According to ML-r²SCAN, Al<sub>3</sub>RhS<sub>6</sub> [R3] (temp. 300 K) has a frequency below which heat is carried (50%) of 77 cm-1.

According to ML-r²SCAN+rVV10, BSe [R-3m] (temp. 300 K) has a frequency below which heat is carried (50%) of 104 cm-1.